| Compound | Symmetry | Functional | Result |
|---|---|---|---|
| ordered LiTe1.5Se0.5W | P6_3/mmc, hexagonal | ML-r²SCAN+rVV10, quasi-harmonic to first order | average linear CTE at 300 K (r2SCAN) 15.0 10⁻⁶/K |
| Ba3Mo6O11 | P-3m1, trigonal | ML-r2SCAN | mean linear CTE at 300 K 6.9 10⁻⁶/K |
| YZr2N3 | Immm, orthorhombic | ML-r²SCAN, quasi-harmonic to first order | average linear CTE at 300 K (r2SCAN) 7.0 10⁻⁶/K |
| W2RuB2 | Immm, orthorhombic | ML-r²SCAN, quasi-harmonic to first order | average linear CTE at 300 K (r2SCAN) 5.5 10⁻⁶/K |